Estimated by a model fitted to DFT

formula, method, work of separation [J/m²]
BeO(10-10) [P6_3mc] on a TmOI(001) [P4/nmm] substrate, ML-r²SCAN+rVV10, 0.27